{"compound": "Ra2SiS4", "space_group": "Cm", "method": "ML-r2SCAN+rVV10", "mean linear thermal expansion at 300 K [ppm/K]": 17}
{"compound": "amorphous In32Ge14Te47S7", "method": "ML-r2SCAN+rVV10", "remark": "a learned potential made the glass", "Young's modulus [GPa]": 29}
{"compound": "SrS2O7", "space_group": "Pa-3", "method": "ML-DFT (r2SCAN)", "bulk modulus [GPa]": 33}
{"compound": "Ca3YTl2TeBr9", "space_group": "P-3m1", "method": "ML-r2SCAN+rVV10", "hole mass [m_e]": 1.4}
{"compound": "Ba/CdZnTe2(001) interface", "method": "ML-DFT (r2SCAN)", "interface energy [J/m²]": -3.9}
{"compound": "GaB3N4", "space_group": "Cm", "system": "N antisite on the Ga site (N_Ga), in the growth that favours it most", "method": "ML-r2SCAN with HSE06 band edges", "remark": "further charges may be stable", "formation energy with Fermi level in mid gap [eV]": 8.2}
{"compound": "Sr2Ag3Zn4Ga", "space_group": "P-4m2", "method": "ML-DFT (r2SCAN)", "bulk modulus [GPa]": 58}
{"compound": "RhSn on InGaP2(110)", "method": "ML-DFT (r2SCAN)", "interface energy [J/m²]": 0.7}
{"compound": "Th4GeS", "space_group": "Imma", "system": "(001) surface plane", "method": "ML-BEEF-vdW, on RPBE's structures", "adsorption energy of H by BEEF-vdW [eV]": -0.8}
{"compound": "amorphous (Nb2O5)0.69(La2O3)0.31", "method": "ML-r2SCAN+rVV10", "remark": "a learned potential made the glass", "Young's modulus [GPa]": 72}
{"compound": "TaMoIrPt", "space_group": "Pmmm", "method": "ML-DFT (r2SCAN)", "bulk modulus [GPa]": 304}
{"compound": "amorphous (SnO2)0.54(ZnO)0.33(TeO2)0.13", "method": "ML-DFT (r2SCAN)", "remark": "a learned potential made the glass", "static dielectric constant": 15}
{"compound": "cubic ZnS(110) on cubic InP(111)B, fit 2", "method": "ML-r2SCAN+rVV10 with HSE06 band edges", "valence offset (film less substrate) [eV]": -0.9}
{"compound": "barium pyroborate", "space_group": "Immm", "method": "ML-DFT (r2SCAN)", "shear modulus [GPa]": 21}
{"compound": "amorphous As66Sb7Se27 (at.%)", "method": "ML-r2SCAN+D3", "remark": "a learned potential made the glass", "predicted gap without tail states [eV]": 1.4}
{"compound": "Sr4GeP4", "space_group": "P-43n", "method": "ML-r2SCAN+rVV10", "remark": "without LO-TO splitting", "top optical phonon [cm⁻¹]": 331}
{"compound": "Ta3Na4", "space_group": "C2/m", "method": "ML-hybrid DFT (HSE06)", "predicted band gap [eV]": 0.0}
{"compound": "lithium selenide", "space_group": "Pnma", "method": "ML-r2SCAN+rVV10", "energy of formation [eV per atom]": -1.4}
{"compound": "hexagonal TaSi2(0001)/orthorhombic AlGaN2(010) [wurtzite (10-10)] stack, fit 2", "method": "ML-r2SCAN+rVV10 with HSE06 band edges", "remark": "this method failed a lab check", "electron barrier [eV]": 1.7}
{"compound": "Sc4Ag3Al", "space_group": "R-3m", "system": "(10-14) surface plane", "method": "ML-BEEF-vdW, on RPBE's structures", "adsorption energy of CH3 by BEEF-vdW [eV]": 0.0}
{"compound": "amorphous Pb38K20Sb23S19 (at.%)", "method": "ML-r2SCAN with HSE06's shift", "remark": "a learned potential made the glass; this method failed a lab check", "predicted Tauc gap [eV]": 0.9}
{"compound": "Sc2Nb3Si3", "space_group": "P6_3/mcm", "system": "(11-22) surface plane", "method": "ML-RPBE", "adsorption energy of OH by RPBE [eV]": -2.0}
{"compound": "Ti3SiO8", "space_group": "P2_1/m", "system": "vacancy-mediated Si self-diffusion, ion charge: 2, path: the easiest", "method": "ML-HSE06 on a learned potential's paths", "migration barrier [eV]": 2.0}
{"compound": "Al3Cr4Ga3Co2P12O48", "space_group": "R3m", "method": "ML-r2SCAN+U", "hole mass [m_e]": 14}
{"compound": "Rb3ZrF7", "space_group": "Cm", "method": "ML-DFT (r2SCAN)", "hole mass [m_e]": 28}
{"compound": "β-tungsten", "system": "dilute solid solution of zinc", "method": "ML-DFT (r2SCAN)", "heat of solution from its element [eV]": 1.0}
{"compound": "P21/m MoTe2(001) on C2/m Ti8Se3(001)", "method": "ML-r2SCAN+rVV10", "remark": "this method failed a lab check", "work of separation [J/m²]": 1.5}
{"compound": "CaSn(AlO3)2", "space_group": "R-3", "system": "Sc on O's site", "method": "ML-r2SCAN with HSE06 band edges", "remark": "further charges may be stable", "transition level above valence band (+1/0) [eV]": 4.3}
{"compound": "Ag2GeTe2Se", "space_group": "Cmc2_1", "method": "ML-HSEsol", "remark": "without LO-TO splitting", "top optical phonon [cm⁻¹]": 255}
{"compound": "orthorhombic Sr3P4(110) on C-type Dy2O3(110)", "method": "ML-r2SCAN+rVV10 with HSE06 band edges", "remark": "4f levels left out", "valence offset (film less substrate) [eV]": 2.8}
{"compound": "a-Pr0.7Ba0.3O0.82N0.35 on 3C-SiC", "method": "ML-r2SCAN with hybrid band edges", "remark": "a learned potential made the glass; this method failed a lab check; 4f levels left out", "electron barrier [eV]": 0.8}
{"compound": "TiSnBO3N", "space_group": "P3", "system": "(0001) surface plane, from the bulk band edges", "method": "ML-DFT (r2SCAN)", "ionization potential [eV]": 4.9}